# Estimates from a network trained on simulations for possibly hypothetical materials

Sn₃GeAs₃ (space group Cc, no. 9) by ML-PBEsol => estimated electronic band gap 0.00 eV
Sr₂MgTeO₆ (space group Fm3̄m, no. 225) by ML-r2SCAN => estimated electronic band gap 3.49 eV
NaZn(OH)₃·3H₂O (space group P1̄, no. 2) by ML-r2SCAN+rVV10 => estimated electronic band gap 4.30 eV
CeZr2Ti (space group Cmcm) by ML-r2SCAN => estimated electronic band gap 0.00 eV
Mg5ZnIn2 (space group I4/mmm) by ML-r2SCAN => estimated electronic band gap 0.00 eV
CuNi₅N₄ (space group P4̄m2, no. 115) by ML-r2SCAN => estimated electronic band gap 0.00 eV
BaAl₂Cu₂Ga₂ (space group I4̄3m, no. 217) by ML-r2SCAN => estimated electronic band gap 0.00 eV
CuPdF₄ (space group Pnc2, no. 30) by ML-r2SCAN => estimated electronic band gap 0.81 eV
Sc₃Hf₂B₄N₃ (space group P6₃mc, no. 186) by ML-r2SCAN => estimated electronic band gap 0.00 eV
Tl₂Zn₃S₄ (space group Ibam, no. 72) by ML-r2SCAN+rVV10 => estimated electronic band gap 1.84 eV
Ge3Ni5Sb5 (space group P4mm) by ML-r2SCAN => estimated electronic band gap 0.00 eV
Mg₄In₅Ga₆Ir (space group R3m, no. 160) by ML-r2SCAN => estimated electronic band gap 0.00 eV